Output of a DFT surrogate for known or invented materials (not first-principles results)

[ML-HSE06] Be8Ge8BiAs3P12 [C2, no. 5], (0 0 1) slab, from the bulk band edges: valence band maximum below the vacuum level = 5.0 eV
[an ML model of an optimally tuned hybrid with spin-orbit coupling] ScNiBa2O4 [P1, no. 1]: estimated E_g = 2.4 eV
[ML-r²SCAN] Pd13Cu4ScY3Tb [P1, no. 1] (remark: 4f levels left out): estimated E_g = 0.0 eV
[ML-r2SCAN with HSE06's shift] La0.52Hf0.39Ti0.09O1.74 glass (remark: a learned potential made the glass; this method failed a lab check): estimated Tauc gap = 4.8 eV
[ML-r2SCAN+rVV10 with HSE06 band edges] Pd(111) on Li2SiO3(100) (lithium metasilicate structure): Schottky barrier to the conduction band = 4.0 eV
[ML-HSE06] YRbGe2Cl8 [Im-3, no. 204]: estimated E_g = 4.3 eV
[ML-r2SCAN with HSE06 band edges] ZnSiAsP [Cc, no. 9], N_P, in the growth that favours it most (remark: further charges may be stable): midgap formation energy = 1.8 eV
[ML-r2SCANh] Ti3Y2O9 [C2/m, no. 12]: E_f = -3.6 eV atom⁻¹
[an ML model of a dielectric-dependent hybrid+SOC] Sr0.5Pb0.5HfO3/Ba0.5Pb0.5Hf0.25Ti0.75O3 on Sr0.5Pb0.5HfO3(001) (remark: this method failed a lab check): conduction band discontinuity ΔE_c (positive if higher in Ba0.5Pb0.5Hf0.25Ti0.75O3) = -1.7 eV
[ML-HSE06] AlSr3O4F [I4/mcm, no. 140]: estimated E_g = 6.0 eV
[ML-r²SCAN] Os7W [P-6m2, no. 187]: room-temperature resistivity = 10 micro-ohm cm
[ML-r²SCAN] Co4FeMn [P3m1, no. 156], (11-20) slab: work function = 4.8 eV
[ML-r2SCAN+U+rVV10] Fe2KRbBr8 [P-1, no. 2], at 300 K: k_L (no isotope scattering) = 0.30 W/m-K
[ML-HSE06] Y2GeNbN5 [Cmc21], (130) surface, from the bulk band edges: valence band maximum below the vacuum level = 4.6 eV
[ML-r2SCAN+rVV10 with HSE06 band edges] SrZnS2 [P63mc], S on Zn's site (remark: further charges may be stable): donor level (+/0) above E_v = 0.6 eV
[ML-r²SCAN] Au3Sn3CoAl3La5 [I-4, no. 82]: estimated E_g = 0.0 eV
[ML-HSE06] Mn2La4N2As [C2/m, no. 12]: estimated E_g = 0.0 eV
[ML-PBEsol+U] Cu6Se2S [C2/m, no. 12] (remark: without LO-TO splitting): highest phonon wavenumber at q = 0 (without LO–TO splitting) = 303 cm^-1
[ML-evGW0] SnGeSeS [P-31m, no. 162]: estimated E_g = 0.9 eV
[ML-HSE06+SOC] Al0.5625Ga0.4375As0.0625Sb0.9375/In0.3125Al0.1875Ga0.5As0.4375P0.5625 on InAs0.6875P0.3125(001) (remark: this method failed a lab check): valence band discontinuity ΔE_v (positive if higher in Al0.5625Ga0.4375As0.0625Sb0.9375) = 0.5 eV
[ML-r²SCAN] MgBaS2 [R-3m, no. 166]: κ_L (avg., isotopically pure, 300 K, r2SCAN-BTE) = 2.2 W/m-K
[ML-r²SCAN] BaSi4O9 [Pmmn, no. 59], (0 0 1) slab: valence band maximum below the vacuum level = 6.5 eV
[ML-DD-r2SCANH with spin-orbit coupling] BiRbS2 [C2/m, no. 12]: estimated E_g = 2.1 eV
[ML-r2SCAN with hybrid band edges] Zn0.7Zr0.3O0.79N0.34/4H-SiC (remark: a learned potential made the glass; this method failed a lab check): ΔE_c (Zn0.7Zr0.3O0.79N0.34 relative to 4H-SiC) = -1.1 eV
[ML-HSE06] U3Np4ErK8S24 [P2_1, no. 4]: optical permittivity ε_opt = 5.9
[ML-r2SCAN+rVV10 with HSE06 band edges] cubic antiperovskite Sr3BiN (110) on top of antifluorite K2S (110): valence band discontinuity ΔE_v (positive if higher in Sr3BiN) = 2.8 eV
[ML-r2SCAN+rVV10] two-layer VSSe slab (remark: this method failed a lab check): ideal work of separation = 0.35 J/m²
[ML-r2SCAN+rVV10 with HSE06 band edges] kesterite-type Cu2ZnSnS4 (100) covered by face-centered cubic Au (100) (remark: this method failed a lab check): Schottky barrier to the conduction band = 0.6 eV
[ML-r²SCAN] IrNb in contact with ZrO2, interfacial oxygen 4.5 nm⁻² (remark: a learned potential made the glass): unrelaxed W_sep = 3.9 J/m²
[ML-r2SCAN+U] Na3MnCr2O6 [I4/mmm]: B_0 = 131 GPa
[ML-r²SCAN] NbCu on amorphous HfO2 (remark: a learned potential made the glass): unrelaxed W_sep = 1.9 J/m²
[ML-r²SCAN] Fe0.48Si0.32B0.2 glass (remark: a learned potential made the glass; the modulus is about 15% above a fully relaxed glass's): modulus of elasticity = 193 GPa